K10PbHf3Mo12O48 in R-3 was studied in ML-r²SCAN, where its predicted band gap equals 3.7 eV.